According to ML-r²SCAN+rVV10 with HSE06 band edges, the TiAl(110)/AlSb(110) interface (remark: this method failed a lab check) has an electron barrier height of 0.91 eV.
At the ML-r²SCAN+rVV10 with HSE06 band edges level, the WSi2(001)/Zn2SnO4(001) [spinel (100)] interface, fit 3 (remark: this method failed a lab check) shows an electron barrier height of -0.05 eV.
According to ML-r²SCAN+rVV10 with HSE06 band edges, the PrH2(110)/Mg3BN3(10-12) interface (remark: this method failed a lab check; 4f levels left out) has an electron barrier height of 0.14 eV.
According to ML-r²SCAN+rVV10 with HSE06 band edges, the Ti(0001)/CuBSe2(110) interface (remark: this method failed a lab check) has an electron barrier height of 1.17 eV.